Learned estimates of DFT results for materials that may not exist (not simulated directly).

We ran ML-DFT (r2SCAN) on Ni2Hf3O8 (C2/m) and found that its ε(0) is 17.
When sodium nitrate (R3c) is calculated with ML-DFT (r2SCAN), the ε(0) is 4.5.
We ran ML-DFT (r2SCAN) on In4Pb3O12 (P-4b2) and found that its ε(0) is 21.
We ran ML-r2SCAN and HSE06 on Sr5Gd8Zn4O21 (I4/m) and found that its ε(0) is 20.
We ran ML-DFT (r2SCAN) on Al5O3N3 (Pmm2) and found that its ε(0) is 7.
We ran ML-DFT (r2SCAN) on LaYAl2O6 (R32) and found that its ε(0) is 26.
When potassium indium tungstate (P2/c) is calculated with ML-DFT (r2SCAN), the ε(0) is 12.
When Ba3As14 (P21/c) is calculated with ML-DFT (r2SCAN), the ε(0) is 15.